Machine-learning estimates, not calculations

compound; case; method; result
4H-SiC; C-site S adjacent to the vanadium interstitial; ML-HSE06; binding energy (positive if they attract) (S_C(0) + vanadium_i(0) → S_C–vanadium_i(0)) 1.31 eV
monoclinic HfO2; vacant hafnium site paired with a sodium atom at an interstitial site; estimated HSE06; association energy for v_Hf(-2) + Na_i(+1) → v_Hf–Na_i(-1) 2.96 eV